ML-r2SCAN+rVV10 gives amorphous IGTO (Sn:Ga:In = 68:24:8) (remark: a learned potential made the glass) a formation energy of -1.80 eV/atom.
ML-r2SCAN+rVV10 gives amorphous titanium tellurium aluminum oxide (Te/(Ti+Te+Al) = 0.24, Al/(Ti+Te+Al) = 0.14) (remark: a learned potential made the glass) a formation energy of -2.74 eV/atom.
ML-r2SCAN+rVV10 predicts that amorphous zinc hafnium oxide (Zn₀.₈₈Hf₀.₁₂O₁.₁₂) (remark: a learned potential made the glass) has a formation energy of -1.90 eV/atom.
ML-r2SCAN+rVV10 gives amorphous AlBaON (41.4 at.% Al, 3.1 at.% Ba, 36.1 at.% O and 19.4 at.% N) (remark: a learned potential made the glass) a formation energy of -2.51 eV/atom.
ML-r2SCAN+rVV10 gives amorphous Al83Si17 oxynitride with 41% N (remark: a learned potential made the glass) a formation energy of -2.35 eV/atom.
ML-r2SCAN+rVV10 gives amorphous strontium germanium gallium oxide (Ge/(Sr+Ge+Ga) = 0.34, Ga/(Sr+Ge+Ga) = 0.28) (remark: a learned potential made the glass) a formation energy of -2.37 eV/atom.
ML-r2SCAN+rVV10 gives amorphous sodium germanium hafnium oxide (Ge/(Na+Ge+Hf) = 0.24, Hf/(Na+Ge+Hf) = 0.12) (remark: a learned potential made the glass) a formation energy of -2.24 eV/atom.
ML-r2SCAN+rVV10 predicts that amorphous aluminum boron phosphorus silicon oxide (B/(Al+B+P+Si) = 0.35, P/(Al+B+P+Si) = 0.23, Si/(Al+B+P+Si) = 0.07) (remark: a learned potential made the glass) has a formation energy of -2.75 eV/atom.
ML-r2SCAN+rVV10 predicts that amorphous Al52Ca48 oxynitride with 37% N (remark: a learned potential made the glass) has a formation energy of -2.47 eV/atom.
ML-r2SCAN+rVV10 predicts that amorphous indium magnesium tungsten oxide (W/(In+Mg+W) = 0.14, Mg/(In+Mg+W) = 0.13) (remark: a learned potential made the glass) has a formation energy of -1.99 eV/atom.
ML-r2SCAN+rVV10 gives amorphous Si69La16B15 oxide (remark: a learned potential made the glass) a formation energy of -3.04 eV/atom.
ML-r2SCAN+rVV10 predicts that amorphous S-Sb-Te (36 at.% Sb and 21 at.% Te, balance S) (remark: a learned potential made the glass) has a formation energy of -0.13 eV/atom.
ML-r2SCAN+rVV10 predicts that amorphous Zr-C-N-H (26 at.% C, 22 at.% N and 14 at.% H, balance Zr, 2.176 g/cm3) (remark: a learned potential made the glass) has a formation energy of -1.05 eV/atom.
ML-r2SCAN+rVV10 gives amorphous Si₀.₄₄₃C₀.₅₅₇:H (30 at.% H, 2.325 g/cm3) (remark: a learned potential made the glass) a formation energy of 0.04 eV/atom.
ML-r2SCAN+rVV10 predicts that amorphous Zr67H33 at 2.213 g/cm³ (remark: a learned potential made the glass) has a formation energy of -0.24 eV/atom.
ML-r2SCAN+rVV10 predicts that amorphous Se-Sn-As (12 at.% Sn and 8 at.% As, balance Se) (remark: a learned potential made the glass) has a formation energy of -0.07 eV/atom.